Q: What does ML-r²SCAN+rVV10 give for NiSeS (space group No. 87)?
A: The interband contribution to ε2 at 5 eV is 4.35.

Q: What does ML-DFT-r2SCAN give for Ta₃NbFeCo₂Sn₂ (space group No. 139)?
A: The interband contribution to ε2 at 5 eV is 12.5.

Q: What does ML-DFT-r2SCAN give for SrMg₂PtIn (space group No. 107)?
A: The interband contribution to ε2 at 5 eV is 3.52.

Q: What does ML-DFT-r2SCAN give for Zn₂Ni₁₄Ir₃Au₃ (space group No. 198)?
A: The interband contribution to ε2 at 5 eV is 5.84.

Q: What does ML-DFT-r2SCAN give for ordered Hf₀.₅Zr₀.₅Sc₂ZnP₄ (space group No. 31)?
A: The interband contribution to ε2 at 5 eV is 10.4.

Q: What does ML-DFT-r2SCAN give for Sc5Mg4Rh (space group P4/mmm)?
A: The interband contribution to ε2 at 5 eV is 7.41.

Task: estimate the ML-DFT-r2SCAN result for RhPd2ZnAl (space group I-4m2).
Answer: interband contribution to ε2 at 5 eV 5.67

Task: estimate the ML-DFT-r2SCAN result for VMoZn₄ (space group No. 8).
Answer: interband contribution to ε2 at 5 eV 9.9